P41212 SiO2(100) on R-3m HgIn(01-12)
functional: ML-r2SCAN+rVV10
remark: this method failed a lab check
interface separation energy: 1.75 J m⁻²

Mg4BaGe2(100) surface [No. 65]
functional: ML-DFT-r2SCAN
WF: 3.40 eV

SnHfS3 [No. 62]
functional: ML-r2SCAN+rVV10
hole effective mass mp*: 0.84 mₑ

Ru2Zr3NbP6O24 [No. 146]
functional: ML-r2SCAN+U
shear modulus: 50 GPa

1L arsenene contacted by HfN(100)
functional: ML-r2SCAN+rVV10 with HSE06 band edges
remark: this method failed a lab check
ΦBn: 0.44 eV

R32 Ni3S2(10-11) on P63/mmc Na3Sb(0001)
functional: ML-r2SCAN+rVV10
remark: this method failed a lab check
interface separation energy: 0.82 J m⁻²

In [No. 139], Sn in dilute solid solution
functional: ML-DFT-r2SCAN
heat of solution ΔH_sol from the pure element: 0.41 eV

PdNb(211) surface [No. 221]
functional: ML-DFT-r2SCAN
WF: 4.12 eV

SrB2O4 [No. 5]
functional: ML-DFT-r2SCAN
remark: without LO-TO splitting
highest phonon wavenumber at q = 0 (without LO–TO splitting): 1441 cm⁻¹

CuCo5Sc3Ce [No. 14]
functional: ML-DFT-r2SCAN
estimated band gap: 0.00 eV

GaTaO4 [P2/c], N on O's site
functional: ML-r2SCAN with HSE06 band edges
remark: further charges may be stable
(+1/0) CTL above the VBM: 1.63 eV

Ac8P6SeS [No. 107]
functional: ML-DFT-r2SCAN
remark: without LO-TO splitting
highest phonon wavenumber at q = 0 (without LO–TO splitting): 245 cm⁻¹

Si3CO4 [No. 63]
functional: ML-DFT-r2SCAN
αV/3 at room temperature: 2.0 ×10⁻⁶ K⁻¹

ordered Mg0.25Cd0.75Te [No. 121]
functional: ML-DFT-r2SCAN
hole effective mass mp*: 0.71 mₑ

Y2Al2C3 [R-3m]
functional: ML-DFT-r2SCAN
electron-phonon resistivity at 300 K: 56 μΩ-cm

1L MoTe2 contacted by ZrN(100)
functional: ML-r2SCAN+rVV10
work per unit area to rigidly separate the interface: 1.23 J m⁻²

Ir5Ni2Sc [No. 42]
functional: ML-DFT-r2SCAN
estimated band gap: 0.00 eV

NbKS3 [No. 11], (K_Nb + Nb_K) defect complex, charge: 0
functional: ML-r2SCAN+rVV10
formation energy of a pair of neighbouring anti-site defects: 3.41 eV

ordered ZnTe0.25S0.75 [No. 215], interstitial zinc (Zn_i) diffusion, ion charge: 2, path: the easiest
functional: ML-HSE06 on a learned potential's paths
diffusion barrier: 0.49 eV

ZnMgTe (81.25% Zn)/InAsP (62.5% P) interface, (001) orientation, at the in-plane lattice constant of CdSe
functional: ML-HSE06 + spin-orbit coupling
remark: this method failed a lab check
conduction band offset ΔEc (positive if lower in Zn0.8125Mg0.1875Te): -1.30 eV

chalcopyrite-ordered In0.5Ga0.5As, (Ga_In + In_Ga) defect complex, charge: 0
functional: ML-r2SCAN+rVV10
formation energy of a pair of neighbouring anti-site defects: 0.07 eV

Pt2La(105) surface [No. 141]
functional: ML-RPBE
OOH adsorption energy (RPBE): 2.20 eV

Be2Ag4Fr2O5 [No. 136], substitutional manganese on the silver site, optimal growth conditions for forming the defect
functional: ML-r2SCAN with HSE06 band edges
remark: further charges may be stable
defect formation enthalpy with the Fermi energy at midgap: 2.04 eV

TaMn [P42/mmc], (210) surface
functional: ML-DFT-r2SCAN
surface energy γ: 2.68 J m⁻²